Estimated by a model fitted to DFT

formula  method  remark  work of separation W_sep [J/m2]
fcc rhodium(111)/tetragonal V₃B₂(110) junction  ML-estimated r2SCAN+rVV10  -  6.11
body-centered tetragonal indium(101)/fcc gold(100) junction  ML-estimated r2SCAN+rVV10  -  2.09
fcc rhodium(111)/tetragonal BaCu₂O₂(100) junction  ML-estimated r2SCAN+rVV10  this method failed a lab check: work of separation  1.61
P213 FeSi(100) on P-4m2 CdZnTe2(100) [zincblende (110)]  ML-estimated r2SCAN+rVV10  -  1.23
ruthenium(0001) on a layered boron nitride-structured boron nitride (0001) substrate  ML-estimated r2SCAN+rVV10  this method failed its lab check  0.55
CsCl-type TbZn(111)/monoclinic niobium pentoxide (100) junction  ML-estimated r2SCAN+rVV10  this method failed a lab check: work of separation  2.72
rhodium(111) on a hafnium nitride (110) substrate  ML-estimated r2SCAN+rVV10  this method has passed no lab check, and failed one on pairs that react  4.48
CuZn(110) on MoSi2(001) (molybdenum disilicide structure)  ML-estimated r2SCAN+rVV10  this method has passed no lab check, and failed one on pairs that react  2.71
fcc lead(110)/trigonal calcium iodide (0001) junction  ML-estimated r2SCAN+rVV10  this method failed a lab check: work of separation  0.21
orthorhombic barium titanate (100)/tetragonal hafnium oxide (001) junction  ML-estimated r2SCAN+rVV10  -  1.65
cubic lead titanate (100)/cubic lead selenide (100) junction  ML-estimated r2SCAN+rVV10  -  0.61
monoclinic Ni₃Sn₄(20-1)/β-Mn-type Mo₃Al₂C(110) junction  ML-estimated r2SCAN+rVV10  -  3.01
fcc copper(110)/hexagonal NbAu₂(10-10) junction  ML-estimated r2SCAN+rVV10  -  3.81
hexagonal Nb₃S₄(10-10)/tetragonal potassium tetrafluoroaluminate (001) junction  ML-estimated r2SCAN+rVV10  this method failed a lab check: work of separation  0.48
L12 VRh₃(110)/monoclinic titanium monoxide (20-1) junction  ML-estimated r2SCAN+rVV10  -  3.59
hexagonal zirconium(0001)/silicon carbide (111)A [F-43m] junction  ML-estimated r2SCAN+rVV10  this method failed a lab check: work of separation  5.26